These calculated values have been blurred a little, so none is exact

[approximate HSE06] monoclinic HfO2, Zr_Hf substitutional defect immediately neighbouring a single Zr atom replacing Hf: binding energy (positive if they attract) (Zr_Hf(0) + Zr_Hf(0) → Zr_Hf–Zr_Hf(0)) = 0.01 eV
[approximate HSE06] 4H-carborundum (#186), defect pair of substitutional P on the C site and substitutional vanadium on the Si site: association energy for P_C (q = +1) + vanadium_Si (q = 0) ⇌ (P_C–vanadium_Si) (q = +1) (positive means attraction) = 0.47 eV
[approximate HSE06] monoclinic ZrO2, Ca_Zr-La_Zr complex (remark: the host may rearrange around Ca_Zr–La_Zr(+2); the host may rearrange around Ca_Zr(0); the host may rearrange around La_Zr(+2)): stabilization energy of the pair in Ca_Zr(0) + La_Zr(+2) → Ca_Zr–La_Zr(+2) = 0.23 eV